Q: What does ML-r2SCAN on a learned potential's paths give for Ni vacancy hopping in orthorhombic PrAlNi6Sn (space group Amm2, orthorhombic) (path: the easiest)?
A: The activation energy for migration is 1.05 eV.